Surrogate-model predictions

1. bixbyite Y2O3, Ta_Y-Te_O complex: surrogate HSE06 charge-conserving binding energy for Ta_Y(+2) + Te_O(+4) → Ta_Y–Te_O(+6) -1.08 eV
2. h-BN, S on N's site next to Se on N's site: ML-predicted HSE06 charge-neutral pair binding energy 0.91 eV
3. hexagonal La2O3 [P-3m1], 1NN complex of a single Ga atom replacing O with a single As atom replacing O: ML-estimated HSE06 defect-pair binding energy for As_O(-1) + Ga_O(-1) → As_O–Ga_O(-2) 0.85 eV
4. wurtzite GaN, Co interstitial next to the Ge-on-Ga substitution: ML-estimated HSE06 binding energy (positive if they attract) (between neutral defects) -0.36 eV
5. C [Fd-3m], C monovacancy with an interstitial F atom as its nearest neighbour: ML-estimated HSE06 binding energy (positive if they attract) (v_C(+1) + F_i(-1) → v_C–F_i(0)) 5.01 eV
6. w-AlN, C in place of one N atom beside Ag at an Al site: estimated HSE06 association energy for Ag_Al(+1) + C_N(+1) + h⁺ → Ag_Al–C_N(+3) 4.27 eV
7. zinc-blende GaSb, Ba-on-Ga substitution paired with the F_Sb substitutional defect at nearest-neighbour distance: surrogate HSE06 association energy for Ba_Ga(-1) + F_Sb(+2) → Ba_Ga–F_Sb(+1) 1.84 eV
8. CuAu-type InGaAs2, nearest-neighbor pair of a Re atom occupying a Ga site and Ca substituting for Ga, an ordered alloy: surrogate HSE06 binding energy (positive if they attract) (between neutral defects) 0.77 eV
9. zinc-blende GaAs, single Sn atom replacing Ga with the F_i defect as its nearest neighbour: ML-estimated HSE06 binding energy of the complex formed via Sn_Ga(+1) + F_i(-1) → Sn_Ga–F_i(0) 0.4 eV
10. zircon-type ZrSiO4, Al on Zr's site next to interstitial Co: ML-estimated HSE06 binding energy associated with Al_Zr(-1) + Co_i(-1) → Al_Zr–Co_i(-2) 0.07 eV
11. molybdenite (MoS2) [P63/mmc], Si_Mo-Sr_Mo pair: ML-estimated HSE06 binding energy (attraction positive) for Si_Mo(-1) + Sr_Mo(-2) → Si_Mo–Sr_Mo(-3) 0.08 eV
12. monoclinic HfO2, Be replacing a Hf atom next to a S atom occupying an O site: surrogate HSE06 binding energy (positive if they attract) (Be_Hf(-2) + S_O(0) → Be_Hf–S_O(-2)) 1.65 eV